Machine-learning estimates, not calculations

Diffusion of interstitial B in silica [P3₂21, trigonal] (α-quartz, singly positive) was studied in surrogate r2SCAN, where its migration barrier equals 1.43 eV.

Migration of the C_As–Va_As pair in gallium arsenide [F4̄3m, cubic] (zinc-blende, doubly positive) was studied in ML-estimated r2SCAN, where its migration barrier equals 2.33 eV.

Within estimated r2SCAN, diffusion of interstitial W in yttrium fluoride [Pnma, orthorhombic] (orthorhombic, singly positive) is found to have a migration barrier of 1.5 eV.

Within surrogate r2SCAN, diffusion of interstitial Ti in yttrium oxide [Ia3̄, cubic] (bixbyite, net charge 0) is found to have a migration barrier of 1.64 eV.

Within ML-HSE06, Br migration by the interstitial mechanism in AlAs [F-43m] (zinc-blende, charge -1) is found to have a migration barrier of 1.11 eV.

Pt migration by the interstitial mechanism in WSe2 [P63/mmc] (bulk 2H, charge +1) was studied in estimated HSE06, where its migration barrier equals 0.82 eV.

Migration of the Li_Ir–Va_Ir pair in iridium [Fm3̄m, cubic] (fcc) was studied in ML-r2SCAN, where its migration barrier equals 2.08 eV.

Diffusion of interstitial vanadium in scandium oxide [Ia3̄, cubic] (bixbyite, net charge +5) was studied in surrogate r2SCAN, where its migration barrier equals 1.96 eV.

Within ML-predicted r2SCAN, Ni migration by the vacancy mechanism in Si [Fd-3m] (diamond-cubic, on Si's site, paired with a vacancy of Si, charge -2) is found to have a migration barrier of 1.51 eV.

Within ML-estimated r2SCAN, Se migration by the vacancy mechanism in ZrN [Fm-3m] (rock-salt, on Zr's site, paired with a vacancy of Zr) is found to have a migration barrier of 4.07 eV.

Within estimated HSE06, diffusion of interstitial Re in tin monoxide [P4/nmm, tetragonal] (tetragonal, net charge 0) is found to have a migration barrier of 1.18 eV.

Within estimated HSE06, Hf migration by the vacancy mechanism in SiC [P63mc] (4H, on C's site, paired with a vacancy of C, charge 0) is found to have a migration barrier of 5.23 eV.

Within estimated r2SCAN, migration of the Zn_N–Va_N pair in titanium nitride [Fm3̄m, cubic] (rock-salt) is found to have a migration barrier of 3.37 eV.

Diffusion of interstitial Zr in gallium antimonide [F4̄3m, cubic] (zinc-blende, net charge +4) was studied in ML-r2SCAN, where its migration barrier equals 1.77 eV.

Diffusion of interstitial Al in zinc telluride [F4̄3m, cubic] (zinc-blende, triply positive) was studied in ML-estimated r2SCAN, where its migration barrier equals 1.06 eV.

Ru migration by the interstitial mechanism in AlN [P63mc] (wurtzite, charge +4) was studied in estimated r2SCAN, where its migration barrier equals 2.88 eV.

Diffusion of interstitial C in zirconium silicate [I4₁/amd, tetragonal] (zircon-type, net charge +4) was studied in ML-predicted r2SCAN, where its migration barrier equals 1.85 eV.

Within ML-predicted r2SCAN, diffusion of interstitial Mo in titanium dioxide [I4₁/amd, tetragonal] (anatase, doubly positive) is found to have a migration barrier of 1.5 eV.

Within ML-r2SCAN, diffusion of interstitial Pd in gallium phosphide [F4̄3m, cubic] (zinc-blende, net charge 0) is found to have a migration barrier of 0.47 eV.

Within ML-estimated HSE06, Be migration by the interstitial mechanism in BAs [F-43m] (zinc-blende, charge 0) is found to have a migration barrier of 0.92 eV.

Within surrogate r2SCAN, Al migration by the vacancy mechanism in ZrO2 [P42/nmc] (tetragonal, on Zr's site, paired with a vacancy of Zr, charge -5) is found to have a migration barrier of 2.63 eV.

Within surrogate r2SCAN, H migration by the vacancy mechanism in TiC [Fm-3m] (rock-salt, on C's site, paired with a vacancy of C) is found to have a migration barrier of 2.48 eV.

F migration by the interstitial mechanism in Pt [Fm-3m] (fcc) was studied in surrogate r2SCAN, where its migration barrier equals 0.99 eV.

Within estimated HSE06, migration of the Se_O–Va_O pair in beryllium oxide [P6₃mc, hexagonal] (wurtzite, net charge 0) is found to have a migration barrier of 5.42 eV.